Formula; Symmetry; Method; Cohesive energy with spin-orbit coupling [eV/atom]
Zr3AuN; Pm-3m; ML-r2SCAN meta-GGA; 6.14